Calculated results with some random noise added

| crystal | symmetry | case | method | remark | result |
|---|---|---|---|---|---|
| 4H-carborundum | - | vacancy–Si defect pair (V_C–Si_C) | approximate HSE06 hybrid DFT | Si_C–v_C can rearrange into a lower defect | binding energy (positive if they attract) (Si_C(0) + v_C(+1) → Si_C–v_C(+1)) 0.99 eV |
| baddeleyite (zirconium(IV) oxide) | - | Ta–Sr defect pair (Ta_Zr–Sr_Zr) | approximate HSE06 hybrid DFT | - | binding energy (positive if they attract) (Sr_Zr(-2) + Ta_Zr(+1) → Sr_Zr–Ta_Zr(-1)) 0.43 eV |
| monoclinic HfO2 | P21/c | Sn on Hf's site next to Y on Hf's site | approximate HSE06 hybrid DFT | - | binding energy (positive if they attract) (Sn_Hf(0) + Y_Hf(-1) → Sn_Hf–Y_Hf(-1)) -0.02 eV |
| hexagonal boron nitride | - | O–O defect pair (O_N–O_N) | approximate HSE06 hybrid DFT | - | binding energy (positive if they attract) (O_N(+1) + O_N(+1) → O_N–O_N(+2)) -0.83 eV |
| beta-Ga2O3 | C2/m | Ca on Ga's site next to interstitial H | approximate HSE06 hybrid DFT | - | binding energy (positive if they attract) (Ca_Ga(0) + H_i(+1) → Ca_Ga–H_i(+1)) 0.49 eV |
| HfSiO4 | I41/amd | La on Hf's site next to Si on Hf's site | approximate HSE06 hybrid DFT | - | binding energy (positive if they attract) (La_Hf(-1) + Si_Hf(-2) → La_Hf–Si_Hf(-3)) 0.15 eV |
| InGaZnO4 | P2/m | Al on Zn's site next to Si on Ga's site, an ordered alloy | approximate HSE06 hybrid DFT | - | binding energy (positive if they attract) (between neutral defects) -0.25 eV |
| α-quartz germanium(IV) oxide | - | vacancy–P defect pair (V_O–P_Ge) | approximate HSE06 hybrid DFT | P_Ge–v_O(+3) has rearranged away from the named sites; P_Ge–v_O(+3) may not be converged | binding energy (positive if they attract) (P_Ge(+1) + v_O(+2) → P_Ge–v_O(+3)) -0.74 eV |
| gallium mononitride | - | Ga–Cd defect pair (Gaᵢ–Cd_Ga) | approximate HSE06 hybrid DFT | - | binding energy (positive if they attract) (Fermi level at the conduction band's bottom) 0.65 eV |
| MgO | Fm-3m | Ga on Mg's site next to N on O's site | approximate HSE06 hybrid DFT | - | binding energy (positive if they attract) (Ga_Mg(+1) + N_O(0) → Ga_Mg–N_O(+1)) 0.6 eV |
| A-lanthanum sesquioxide | - | Si–N defect pair (Si_La–N_O) | approximate HSE06 hybrid DFT | N_O–Si_La(+6) may not be converged; the host may rearrange around N_O(+5); N_O(+5) may not be converged | binding energy (positive if they attract) (N_O(+5) + Si_La(+1) → N_O–Si_La(+6)) 0.83 eV |
| cubic diamond (carbon) | - | Mg–B defect pair (Mg_C–B_C) | approximate HSE06 hybrid DFT | - | binding energy (positive if they attract) (B_C(-1) + Mg_C(+1) → B_C–Mg_C(0)) 1.81 eV |
| gallium monoarsenide | - | Te–Te defect pair (Te_As–Te_As) | approximate HSE06 hybrid DFT | - | binding energy (positive if they attract) (between neutral defects) -0.44 eV |
| HfZrO4 | Pc | La on Zr's site next to Mg on Hf's site, an ordered alloy | approximate HSE06 hybrid DFT | the host may rearrange around La_Zr–Mg_Hf(0); the host may rearrange around Mg_Hf(+1); a lower state of Mg_Hf(+1) may be missing | binding energy (positive if they attract) (La_Zr(-1) + Mg_Hf(+1) → La_Zr–Mg_Hf(0)) 1.57 eV |
| corundum (aluminum(III) oxide) | - | Zr–Ti defect pair (Zr_Al–Ti_Al) | approximate HSE06 hybrid DFT | - | binding energy (positive if they attract) (Fermi level at mid-gap) 0.37 eV |
| zinc-blende CdTe | F-43m | Cl on Te's site next to a vacancy of Te | approximate HSE06 hybrid DFT | - | binding energy (positive if they attract) (Cl_Te(+1) + v_Te(+2) → Cl_Te–v_Te(+3)) -0.29 eV |